Estimated by a model fitted to DFT

According to ML-predicted r2SCAN+rVV10, Pnma TiB(101) on a Fddd TiSi₂(111) substrate has an ideal work of separation of 3.73 J m-2.
According to ML-predicted r2SCAN+rVV10, Im3̄m Cs(111) on an Im3̄m Mo(110) substrate has an ideal work of separation of 0.77 J m-2.
According to ML-predicted r2SCAN+rVV10, Cmcm CrB(010) on a Fm3̄m TaN(100) substrate has an ideal work of separation of 3.56 J m-2.
At the ML-predicted r2SCAN+rVV10 level, I41/amd MoB(001) on Fm-3m BaS(100) (remark: this method failed a lab check: work of separation) shows an ideal work of separation of 1.11 J m-2.
According to ML-predicted r2SCAN+rVV10, C2/m As₂Te₃(100) on a R3m InSe(0001) substrate has an ideal work of separation of 0.17 J m-2.
At the ML-predicted r2SCAN+rVV10 level, Pm-3m CsPbCl3(110) on P21/m Bi2In4S9(100) shows an ideal work of separation of 0.26 J m-2.
At the ML-predicted r2SCAN+rVV10 level, Pbcm TlF(100) on Fm-3m NdN(100) shows an ideal work of separation of 0.6 J m-2.
According to ML-predicted r2SCAN+rVV10, F4̄3m YNiSb(110) on a Pa3̄ MgSe₂(100) substrate has an ideal work of separation of 1.56 J m-2.
According to ML-predicted r2SCAN+rVV10, I4/mcm W₅Si₃(100) on an Im3̄m V(110) substrate has an ideal work of separation of 3.88 J m-2.
At the ML-predicted r2SCAN+rVV10 level, I41/amd Sn(110) on I4/mcm W2B(211) shows an ideal work of separation of 2.79 J m-2.
At the ML-predicted r2SCAN+rVV10 level, I4/mcm Nb5Si3(110) on Cmcm HfSi2(001) shows an ideal work of separation of 3.53 J m-2.
At the ML-predicted r2SCAN+rVV10 level, Pnma SrNbO₃(010) on a Fm3̄m BaO(100) substrate (remark: this method failed a lab check: work of separation) shows an ideal work of separation of 2.79 J m-2.
At the ML-predicted r2SCAN+rVV10 level, P6/mmm YSi₂(101̄1) on a P6₂22 NbSi₂(101̄1) substrate shows an ideal work of separation of 2.23 J m-2.
According to ML-predicted r2SCAN+rVV10, the Os(0001)–Zr-terminated CaZrO₃(010) interface (remark: this method failed a lab check: a work of adhesion's change between two substrates) has an ideal work of separation of 1.76 J m-2.
At the ML-predicted r2SCAN+rVV10 level, I4/mcm CoSn₂(100) on a Pm3̄m ScRh₃(111) substrate shows an ideal work of separation of 2.67 J m-2.
At the ML-predicted r2SCAN+rVV10 level, Fm3̄m YPo(100) on a P4/nmm AcOBr(001) substrate (remark: this method failed a lab check: work of separation) shows an ideal work of separation of 0.32 J m-2.